ZrCu$_4$Sb$_2$ (P4/mmm)
functional: ML-DFT-r2SCAN
formation energy: -0.12 eV per atom

Rb$_3$Ag$_2$F$_6$ (C2/c)
functional: ML-r2SCAN+rVV10
formation energy: -2.19 eV per atom

K$_5$Y$_2$Al$_3$Te$_{10}$ (I4/mcm)
functional: ML-r2SCAN+rVV10
formation energy: -1.20 eV per atom

Mg5V3O8 (R-3m)
functional: ML-r2SCAN+U
formation energy: -2.72 eV per atom